This document contains no calculations or measurements, only machine-learned estimates of what each named method would give. Some random noise has been added.

Evaluating the work of separation after relaxation for the Ag(111)-on-MgAl2O4(001) (spinel structure) interface carrying 10.7 atoms/nm² of Cl (remark: this method failed a lab check: a work of adhesion's change between two substrates) with ML-r²SCAN+rVV10 gives 0.4 J/m2.
[ML-DFT-HSE06] The association energy (neutral pair from neutral constituents, positive = bound) for substitutional N next to substitutional Ti in Si is about 2.46 eV.
In the case of the vacancy-centred P2V cluster in diamond-cubic Ge (Fd-3m), the total neutral-cluster binding energy from ML-DFT-HSE06 is 2.70 eV.
For a system consisting of one In atom in place of a host Si atom located at the Si(111)/V3Sn boundary (remark: an idealized interface), the ML-DFT-r2SCAN best-site segregation energy is -1.25 eV.
We consider Ag(001) on Sc2O3(110) (bixbyite structure) with 5.1 atoms of Cl per square nanometre between them (remark: not checked against measurements), for which the ML-DFT-r2SCAN work of separation after relaxation is 0.5 J/m2.
Estimated segregation energy (energy change on moving the dopant from inside the semiconductor to its most stable interface site) for a single Cr interstitial at the boundary between Ge(100) and a film of Ir (fcc) (remark: an idealized interface) (ML-DFT-r2SCAN): about -3.0 eV.
For the binding energy (positive if they attract) (between neutral defects) of a pair made of As at the O position and Br at the O position in alpha-quartz SiO2, ML-DFT-HSE06 yields 3.8 eV.
In ML-DFT-HSE06, the binding energy (positive if they attract) (between neutral defects) associated with chlorine at an interstitial site complexed with tantalum at an interstitial site (Cl$_{\mathrm{i}}$–Ta$_{\mathrm{i}}$) in rutile GeO$_{2}$ (No. 136) is about 3.4 eV.
The ML-DFT-r2SCAN impurity-modified work of separation for the K(110)-on-MoC(10-11) (tungsten carbide structure) interface carrying Al at an areal density of 11.6 nm^-2 (remark: not checked against measurements) is 0.8 J/m2.
For Sb on O's site next to Se on O's site in tetragonal SrTiO3 (I4/mcm), we find the ML-DFT-HSE06 association energy (neutral pair from neutral constituents, positive means attraction) to be 1.5 eV.
According to ML-DFT-r2SCAN, the dopant segregation energy (best interface site relative to the semiconductor interior, negative if the interface is preferred) for substitutional Mg on the Si site at the buried interface of W5Si3-covered Si(111) (remark: an idealized interface) equals -2.7 eV.
Within the ML-DFT-HSE06 approximation, the capture energy (drop in energy on adding one neutral interstitial to the neutral cluster) for the vacancy-centred C3V cluster in Si with Ag at an interstitial site attached takes the value 4.30 eV.
With exchange and correlation described by ML-DFT-r2SCAN, the interface segregation energy (referenced to the dopant inside the semiconductor, negative if the best interface site attracts it) for an interface between Ti3Cu4 and Ge(100) containing substitutional Be (remark: an idealized interface) is -0.9 eV.
For the vacancy-dopant cluster AlSnV in diamond-cubic Ge (Fd-3m) (remark: all defects neutral), we find the ML-DFT-HSE06 total cluster binding energy to be 1.4 eV.
The ML-DFT-HSE06 functional places the binding energy of the added interstitial for B at an interstitial site added to a single C4V defect in diamond-cubic germanium (#227) (remark: all defects neutral) at about 4.2 eV.
For Sn(100) in contact with B-terminated ZrB2(0001) (aluminium diboride structure) across an interface containing an amount of H equivalent to 1.08 ML (remark: not checked against measurements), the ML-DFT-r2SCAN work of separation (relaxed, with the impurity staying on whichever surface gives the lower energy) is about 0.3 J/m2.
Using ML-DFT-r2SCAN, we find that the dopant segregation energy (best interface site relative to the semiconductor interior, negative if the interface is preferred) for substitutional Se on the Si site where Al meets Si(111) (remark: an idealized interface) is -1.9 eV.
If ML-DFT-HSE06 is used for the Nb interstitial added to the dopant-decorated vacancy B4V in diamond cubic Si (Fd-3m), the resulting interstitial trapping energy (energy before capture minus energy after, neutral charge states throughout) is about 3.86 eV.
